## amorphous Sb65Mg35 oxide
ML-r²SCAN results
remark: a learned potential made the glass
formation energy: -2.17 eV/atom